Every entry in this file is a machine-learned estimate of what the listed functional would return, not a calculated or measured result. Some random noise has been added.

ML-HSE puts the E_bind (positive = bound) for neutral pair from neutral constituents for a defect pair of substitutional C on the Hf site and substitutional S on the O site (C(Hf)–S(O)) in monoclinic hafnium dioxide at 1.3 eV.
For N substituting for S as a nearest neighbour of a single Cu adatom in WS2 monolayer, the neutral-pair binding energy expected from ML-HSE is 2.6 eV.
Density functional theory with ML-HSE puts the pairing energy (neutral defects, energy cost of separating the pair) for a vacancy of N next to As on N's site in wurtzite AlN (P63mc) at 0.6 eV.
Evaluating the binding energy of the complex (energy cost of separating the pair) for neutral pair from neutral constituents for the P(O)-Hf(Ti) complex in rutile titanium dioxide (P42/mnm) with ML-HSE gives 0.1 eV.
We consider a vacancy of B next to O on As's site in cubic BAs (F-43m), for which the ML-HSE pair binding energy (neutral defects, positive = bound) is 2.88 eV.
The ML-HSE data give the binding energy (isolated defects minus complex) for neutral defects for the H-H pair (H(O)–H(O)) in rutile tin dioxide as 0.0 eV.
The ML-HSE value of the binding energy of the complex (neutral defects, positive means attraction) for Cl replacing P complexed with B replacing In (Cl_P–B_In) in zinc-blende indium phosphide is about 0.7 eV.
For the vacancy-chromium pair (VLa–CrAl) in rhombohedral LaAlO₃ (R-3c, No. 167), the binding energy (positive if they attract) (between neutral defects) expected from ML-HSE is 1.1 eV.
Result for the first-neighbour pair formed by substitutional Cl on the Se site and O on the Se sublattice in MoSe2 monolayer, ML-HSE level, binding energy (drop in energy from two distant neutral defects to one neutral pair): 0.7 eV.
For the Si–Nb complex (Si_S–Nbᵢ) in 2H-MoS₂, we find the ML-HSE association energy (neutral defects, positive = bound) to be 2.66 eV.
Within the ML-HSE approximation, the binding energy (separated minus paired, all defects neutral) for the Te monovacancy and the F adatom side by side in MoTe2 monolayer takes the value about 2.9 eV.
Method: ML-HSE; property: pairing energy for neutral defects (positive if bound); structure: a vacancy–niobium defect pair (v_{N}–Nb_{B}) in h-BN (No. 194); value: 4.7 eV.
